Rough figures, taken from calculations and perturbed at random

compound & symmetry & system & functional & remark & result \\
\hline
HfSiO4 & I41/amd & B on Si's site next to P on Si's site & approximate HSE06 & - & transition level for 0/-2 relative to the VBM 5.94 eV \\
monoclinic HfO2 & - & nearest-neighbor pair of the Hf vacancy and Nb replacing a Hf atom & approximate HSE06 & Nb_Hf–v_Hf(-4) may not be converged; Nb_Hf–v_Hf can rearrange into a lower defect & -3/-4 level, VBM-referenced 4.42 eV \\